Estimates from a network trained on simulations for known or invented materials:

When AgBiP2S6 in bilayer form is calculated with ML-r2SCAN+rVV10 (remark: this method failed a lab check), the work of separation is 0.267 J/m².

When amorphous SiO2/HfO2 with an oxide layer of 75% Ge and 25% C is calculated with ML-r²SCAN (remark: a learned potential made the glass; this method failed a lab check; the HfO2 is largely crystalline), the threshold shift is -0.186 V.

We ran ML-r²SCAN on a neutral S vacancy in Ag2GeS3 (Imm2) (S-rich) and found that its defect formation energy is 0.96 eV.

When MgAl2SiO6 (R3) is calculated with ML-r2SCAN+U (remark: without LO-TO splitting), the top optical phonon is 799 cm⁻¹.

When a PtSi(011) (Pnma)/Nb2Se(001) (C2/m) stack is calculated with ML-r2SCAN+rVV10 (remark: this method failed a lab check), the work of separation is 1.41 J/m².

We ran ML-r²SCAN on YHf6Ge3N13 (Pa-3) and found that its mean electron mass is 0.59 electron masses.

We ran ML-HSE on Ba2PdTeO6 (C2/m) and found that its predicted band gap is 3.22 eV.

When the (001) surface of BiB15Se16 (Cm) is calculated with ML-r²SCAN, the ionization potential is 4.97 eV.